Surrogate-model predictions for known or invented materials (not first-principles results):

At the ML-r2SCAN+rVV10 level, gallium lanthanum silicon oxide glass (La/(Ga+La+Si) = 0.24, Si/(Ga+La+Si) = 0.23) (remark: a learned potential made the glass) shows a ρ of 4.8 g/cc.

According to ML-HSE06, TaSiON glass (16 at.% Ta, 16 at.% Si, 59.8 at.% O and 8.2 at.% N) (remark: a learned potential made the glass) has an estimated band gap (tail states included) of 3.9 eV.